ML-r²SCAN predicts that rhodium germanide on zinc sulfide (110) has an interface energy of 1.38 J/m2.